Machine-learning estimates, not calculations

| formula | theory | remark | work of separation per unit area [J m⁻²] |
|---|---|---|---|
| film of Pm-3m YB6(110) on Fm-3m ThO2(110) | ML-predicted r²SCAN+rVV10 | this method failed a lab check: work of separation | 2.6 |
| film of Fd-3m LuIr2(111) on Fm-3m Rh2P(111) | ML-predicted r²SCAN+rVV10 | - | 3.3 |
| P-3m1 ZrTe2(0001) on C2/m As2Te3(100) | ML-predicted r²SCAN+rVV10 | this method failed a lab check: work of separation | 0.2 |
| film of Pm-3m NdZn(100) on F-43m TiPtSn(110) | ML-predicted r²SCAN+rVV10 | this method failed a lab check: work of separation | 2.8 |
| I4/mmm In(101) on Fm-3m GeTe(111) | ML-predicted r²SCAN+rVV10 | this method failed a lab check: work of separation | 0.7 |
| I4/mmm Gd2BiO2(103) on Fm-3m Rh(110) | ML-predicted r²SCAN+rVV10 | - | 2.4 |
| film of Fm-3m Mg2Si(110) on Fm-3m KBr(110) | ML-predicted r²SCAN+rVV10 | - | 0.6 |
| Pm-3n Mo3Ga(100) on P-6m2 ZrTe(10-10) | ML-predicted r²SCAN+rVV10 | - | 1.6 |
| F-43m GaP(110) on I41/a BaMoO4(001) | ML-predicted r²SCAN+rVV10 | - | 0.5 |
| film of P63mc Ru7B3(0001) on Fd-3m C(111) | ML-predicted r²SCAN+rVV10 | this method failed a lab check: work of separation | 6 |
| film of I4/mmm Y2BiO2(101) on Pnnm InS(010) | ML-predicted r²SCAN+rVV10 | this method failed a lab check: work of separation | 1.5 |
| Fddd TiSi2(010) on Cmcm BaPdS2(110) | ML-predicted r²SCAN+rVV10 | this method failed a lab check: work of separation | 1.1 |